Predictions of a model fitted to DFT for real and hypothetical materials (not first-principles results).

At the ML-r²SCAN+rVV10 with HSE06 band edges level, a N atom occupying a Ge lattice site (N_Ge) in GeS₂ (I4₁/acd, No. 142) (optimal growth conditions for forming the defect) (remark: further charges may be stable) shows a ΔHf (EF = E_VBM + Eg/2) of 3.61 eV.
According to ML-r²SCAN with HSE06 band edges, a Mg atom occupying a Ga lattice site (Mg_Ga) in GaN (P6₃mc, No. 186) (optimal growth conditions for forming the defect) (remark: further charges may be stable) has a ΔHf (EF = E_VBM + Eg/2) of 0.83 eV.
At the ML-r²SCAN+rVV10 with HSE06 band edges level, a vacant Hg site (Va_Hg) in HgSr₄O₅ (I4̄m2, No. 119) (optimal growth conditions for forming the defect) (remark: further charges may be stable) shows a ΔHf (EF = E_VBM + Eg/2) of 1.56 eV.
According to an ML model of the study of a defect (r²SCAN, against HSE06's band edges), Be on Al's site in Y4Al4O11 (P1) (remark: further charges may be stable) has a ΔHf of the defect at EF = E_VBM + Eg/2 in its most favorable growth limit of 0.38 eV.
At the ML-r²SCAN+rVV10 with HSE06 band edges level, an As atom occupying a S lattice site (As_S) in BS₂ (P2₁/c, No. 14) (optimal growth conditions for forming the defect) (remark: further charges may be stable) shows a ΔHf (EF = E_VBM + Eg/2) of 1.22 eV.
According to an ML model of the study of a defect (r²SCAN, against HSE06's band edges), a N interstitial (Nᵢ) in Mg₂Si (Fm3̄m, No. 225) (remark: further charges may be stable) has a ΔHf of the defect at EF = E_VBM + Eg/2 in its most favorable growth limit of 2.40 eV.
According to ML-r²SCAN with HSE06 band edges, Y on Ca's site in CaMgGe2O6 (C2/c) (in the growth that favours it most) (remark: further charges may be stable) has a ΔHf (EF = E_VBM + Eg/2) of -0.76 eV.
At the ML model of the study of a defect (r²SCAN+rVV10, against HSE06's band edges) level, a Li interstitial (Liᵢ) in Bi₂Te₂Se (R3̄m, No. 166) (remark: further charges may be stable) shows a ΔHf of the defect at EF = E_VBM + Eg/2 in its most favorable growth limit of 0.19 eV.